Compound  Symmetry  Theory  Remark  Result
Pt2Cu8Y5La5  No. 160  ML-r²SCAN  -  single-crystal elastic constant C12 52 GPa
Mn5MoV4  No. 123  ML-r²SCAN  -  predicted Eg^SOC 0.00 eV
amorphous S0.53Sb0.25As0.22  -  ML-r2SCAN+rVV10  a learned potential made the glass  mean coordination number (MCN) 2.5
Rh4MoFeGa2  No. 164  ML-r²SCAN  -  tensile modulus 208 GPa